Values estimated by a neural network (not first-principles results):

Calculations on Sr3Rh7B2 (space group R-3m) with ML-DFT (r2SCAN) yield a formation enthalpy of -0.4 eV atom⁻¹.
With ML-r2SCAN on a learned potential's paths, we obtain for V_Si migration in IrYSi2 (space group Cmcm) (path: the easiest) a migration energy of 1.4 eV.
Calculations on hexagonal Ru (10-10) on a cubic K2Se (110) substrate with ML-r2SCAN+rVV10 (remark: this method failed a lab check) yield a work of separation (WoS) of 1.2 J/m^2.
With ML-r2SCAN+rVV10, we obtain for monolayer BiOBr on WSi2(110) an unrelaxed interfacial cleavage energy of 0.5 J/m^2.
With ML-DD-r2SCANH with spin-orbit coupling, we obtain for HgZnBe3Se5 (space group P21) an estimated VBM–CBM gap of 3.2 eV.
With ML-r2SCAN with HSE06's shift, we obtain for amorphous 48.6SiO2–40.9CaO–10.5Y2O3 (mol%) (remark: a learned potential made the glass; this method failed a lab check) an estimated optical band gap E_g from the Tauc plot of 6.2 eV.
With ML-hybrid DFT (HSE06), we obtain for Zn3Hg3TlGeSb3S12 (space group R3) an estimated VBM–CBM gap of 2.5 eV.
With ML-DFT (r2SCAN), we obtain for a dilute Rh solute in As (space group Fm-3m) an enthalpy of solution from the pure element of -0.9 eV.
With ML-RPBE, we obtain for In2IrLaTe(1 1 0) (space group P4/mmm) an E_ads(H) from RPBE of -0.4 eV.
With ML-DFT (r2SCAN), we obtain for the (01-15) surface of LiPt2Be15 (space group R-3m) a surface energy γ of 2.2 J/m^2.
Calculations on the point defect V_S in ordered Sr0.5Ca1.5GeTe3S (space group P4mm) (in the growth that favours it most) with ML-r2SCAN+rVV10 with HSE06 band edges (remark: further charges may be stable) yield a defect formation energy with E_F halfway between the VBM and CBM of 1.2 eV.
With ML-DFT (r2SCAN), we obtain for CdZnTe2 (001) covered by CuZn an interface energy of 0.9 J/m^2.
Calculations on amorphous Ge23Si19Ag10Se48 with ML-DFT (r2SCAN) (remark: a learned potential made the glass) yield a dielectric constant κ (static) of 16.
With ML-r2SCAN+rVV10, we obtain for amorphous As13Se52S27In8 (remark: a learned potential made the glass) a density (d) of 4.0 g/cm^3.
With ML-r2SCAN+rVV10, we obtain for O2SnF5 (space group C2) a m_h* of 15 mₑ.
With ML-r2SCAN with HSE06 band edges, we obtain for Ge (110) covered by YH2 (remark: this method failed a lab check) an electron barrier height of 0.5 eV.